Estimates from a network trained on simulations for possibly hypothetical materials (not calculations):

Compound; Method; Remark; Energy of formation from the elements [eV atom⁻¹]
glassy copper-germanium-arsenic (40 at.% Cu, 26 at.% Ge and 34 at.% As); ML-r2SCAN+rVV10; a learned potential made the glass; 0.1
amorphous Ni35B55Ta10; ML-DFT (r2SCAN); a learned potential made the glass; -0.1